Machine-learning estimates, not calculations

Crystal  Symmetry  System  Functional  Remark  Result
zinc-blende GaSb  -  nearest-neighbor pair of an O interstitial and N replacing a Sb atom  ML-estimated HSE06  -  energy lowering upon pairing, N_Sb(0) + O_i(0) → N_Sb–O_i(0) 0.62 eV
α-quartz SiO2  -  Cu_i-H_i complex  ML-predicted HSE06  -  binding energy with pair and constituents neutral 4.11 eV
α-Al2O3  -  nearest-neighbor pair of phosphorus at an oxygen site and fluorine replacing an oxygen atom  ML-predicted HSE06  shallow levels aren't counted  transition level for +1/0 relative to the VBM 3.17 eV
cuprite (Cu2O)  -  Sc on Cu's site next to interstitial Na  ML-estimated HSE06  -  complex binding energy for total charge +1 0.11 eV
C  Fd-3m  Be_int(+2), diamond-cubic  ML-predicted r2SCAN  -  rate-limiting migration barrier 1.19 eV
monoclinic ZrO2  -  In on Zr's site next to interstitial H  estimated HSE06  -  binding energy in the neutral charge state 4.88 eV
cubic Y2O3  Ia-3  F atom occupying an O site next to a Li_i interstitial  estimated HSE06  -  pair binding energy (F_O(-1) + Li_i(0) → F_O–Li_i(-1)) 0.37 eV
silicon  -  hydrogen interstitial beside a chromium interstitial  ML-estimated HSE06  -  binding energy of the neutral pair 2.1 eV